According to ML-r2SCAN+rVV10, trigonal Cu2HfI6 in No. 147 has an effective mass of electrons of 1.34 m0. At the ML-r²SCAN level, KRb2TaNb2O9 in P21 shows an effective mass of electrons of 0.65 m0. At the ML-r²SCAN level, RbY(SeO4)2 in P-3m1 shows an effective mass of electrons of 0.69 m0. At the ML-r2SCAN+U level, monoclinic MoNa3O6Y2 in No. 12 shows an effective mass of electrons of 1.25 m0. At the ML-r²SCAN level, Sr9Ca8VP9O40F4 in P1 shows an effective mass of electrons of 42 m0. According to ML-r2SCAN+rVV10, K2GeSe2S in C2/m has an effective mass of electrons of 0.89 m0. At the ML-r²SCAN level, monoclinic Ga4S7Sn in No. 7 shows an effective mass of electrons of 0.59 m0. At the ML-r2SCAN+rVV10 level, hexagonal Ag7Cl8Fr in No. 190 shows an effective mass of electrons of 0.36 m0.